Estimates for ideal, clean interfaces

Crystal  Functional  Remark  Work of separation [J/m2]
I4/mmm SrGa4(112) on Fm-3m HoTe(100)  ML-r2SCAN+rVV10  -  1.26
P6/mmm LaZn5(11-21) on Fm-3m Ag(110)  ML-r2SCAN+rVV10  -  2.09
ZrMo2(110)/Sr3P4(010)  ML-r2SCAN+rVV10  this method failed a lab check: work of separation  2.62
hexagonal NbN(10-12)/PrScO3(101)  ML-r2SCAN+rVV10  this method failed a lab check: work of separation  2.82
Tl(10-10)/TaS3(10-2)  ML-r2SCAN+rVV10  -  0.4
C2/c V2Se9(110) on P63/mmc MoS2(0001)  ML-r2SCAN+rVV10  -  0.17
TiB(101)/Ce(111) interface  ML-r2SCAN+rVV10  this method has passed no lab check, and failed one on pairs that react  3.5
CdSnP2(110)/ZnGeAs2(110)  ML-r2SCAN+rVV10  -  1.64
Pm-3m NbIr3(110) on P4/mmm NbIr(110)  ML-r2SCAN+rVV10  -  5.85
Co2FeAl(110)/Ru(0001)  ML-r2SCAN+rVV10  -  5.25
P63/mcm Hf5Ge3(10-10) on Cmcm ZrGe2(010)  ML-r2SCAN+rVV10  -  4.23
R-3m Bi(01-12) on P-4m2 Si3Ge(112) [diamond structure (110)]  ML-r2SCAN+rVV10  this method failed a lab check: work of separation  1.28
NaF(100)/InGaSb2(001) [zincblende (100)]  ML-r2SCAN+rVV10  -  0.39
Rb2PbCl6(111)/SrF2(111)  ML-r2SCAN+rVV10  -  0.35
Imm2 Cu2SnTe3(101) on Pm-3m TiRe(110)  ML-r2SCAN+rVV10  -  2.77
VTc(110)/BeAl2O4(010)  ML-r2SCAN+rVV10  this method failed a lab check: work of separation  1.62